ML estimates for known or invented materials:

With ML-r²SCAN with HSE06 band edges, we obtain for Ca_K in monoclinic K₂CO₃ (C2/c, monoclinic) (in the growth that favours it most) (remark: further charges may be stable) a formation energy with the Fermi level at midgap of -0.1 eV.